Surrogate-model predictions

compound  method  remark  work per unit area to separate the interface into two free surfaces [J/m^2]
Pnma Ca₂Ge(001) grown on Cmcm InPO₄(010)  estimated r2SCAN+rVV10  -  1.89
I4/mmm TiH2(112) on Ibam SiSe2(010)  estimated r2SCAN+rVV10  this method failed a lab check: work of separation  0.52